Estimates for ideal, clean interfaces

P63/mmc Ru(10-10) on P63/mmc BN(0001) / estimated r²SCAN+rVV10 (remark: this method failed a lab check: work of separation) / interfacial work of separation: 0.61 J/m²
Fm-3m titanium nitride (100)/C2/c Cu6Sn5(110) interface / estimated r²SCAN+rVV10 / interfacial work of separation: 1.25 J/m²
Fm-3m lutetium monosulfide (100)/Pna2_1 zinc germanium nitride (100) interface / estimated r²SCAN+rVV10 (remark: this method failed a lab check: work of separation) / interfacial work of separation: 2.36 J/m²
Pm-3m NdHg(110)/P-6m2 tungsten carbide (10-10) interface / estimated r²SCAN+rVV10 / interfacial work of separation: 2.82 J/m²
Fm-3m potassium iodide (100)/F-43m gallium nitride (100) interface / estimated r²SCAN+rVV10 / interfacial work of separation: 0.49 J/m²
P-62m CaAgP(10-10)/P4/nmm strontium hydride chloride (001) interface / estimated r²SCAN+rVV10 / interfacial work of separation: 0.53 J/m²
R-3 Mo3Te4(11-20) on P63/mmc Ru(10-10) / estimated r²SCAN+rVV10 / interfacial work of separation: 2.43 J/m²
C2/c Cu6Sn5(001)/Cmcm yttrium monosilicide (001) interface / estimated r²SCAN+rVV10 / interfacial work of separation: 2.13 J/m²
Cmc2_1 tungsten diphosphide (010)/Pnma IrGe(001) interface / estimated r²SCAN+rVV10 / interfacial work of separation: 2.12 J/m²
Pm-3m YbIn(110)/I4/mcm Ir3Si(101) interface / estimated r²SCAN+rVV10 / interfacial work of separation: 3.45 J/m²
P4/mmm TaRu(110)/P4_2/mnm tin dioxide (110) interface / estimated r²SCAN+rVV10 (remark: this method failed a lab check: work of separation) / interfacial work of separation: 3.12 J/m²
Fm-3m Co2MnSi(110)/Fm-3m aluminum(100) interface / estimated r²SCAN+rVV10 / interfacial work of separation: 3.44 J/m²